The ML-estimated enthalpy of formation associated with Cl1 O5 Rb1 Ti1 is -1.70 eV atom⁻¹.
The ML-estimated enthalpy of formation associated with Sb2 Sn1 is -0.15 eV atom⁻¹.
The ML-estimated enthalpy of formation associated with S1 Zn13 is -0.15 eV atom⁻¹.
The ML-estimated enthalpy of formation associated with Be24 Mn2 Ni1 Ta2 is -0.15 eV atom⁻¹.